Estimates, from a fitted model

Columns: ML-estimated thermal expansion coefficient [10⁻⁶/K]; ML-estimated compression modulus [GPa]; ML-estimated Vickers hardness [GPa]; ML-estimated mean atomic volume [Å³]
ErVS4 = 9.9 60 3.1 21.6
Co0.7Mg0.3Al2O4 = 7.5 212 15 9.53
In4Pb3O12 = 9.7 170 7.2 12.72
As8S8.02Se0.08 = 32.6 10.6 0.60 25.2
cubic Dy2Zr2O7 [Fm-3m, No. 225] = 8.5 168 12 13.15
Ba1.6Sr0.4PN3 = 11.7 87 7.1 16.66
Ni0.92Co0.08Se2 = 13.3 79 3.4 17.89
SnS0.2Se0.8 = 16.1 34.5 0.68 26.2
TiTeF6 = 18.6 24.5 2.4 15.83
Zn0.49Cu1.51 = 17.3 128 2.7 12.27
La2Al4O9 [Pbam] = 8.5 149 12 11.86
NiH2 = 15.5 144 4.7 5.85
Pb0.9In0.1Te = 20.5 39.4 0.45 33.1
Y2.95Sr0.05GaO6 = 10.3 153 10 13.43
Zn2FeH6 = 22.4 73 3.3 7.32
VHO2 = 13.0 131 10 8.69